Rough figures, taken from calculations and perturbed at random

| crystal | system | theory | pair binding energy for Au_Si^0 + Sb_Si^1+ -> (Au_Si-Sb_Si)^1+ (positive if bound) [eV] |
|---|---|---|---|
| silicon-I | Au-Sb pair (Au_Si–Sb_Si) | approximate HSE06 | -0.04 |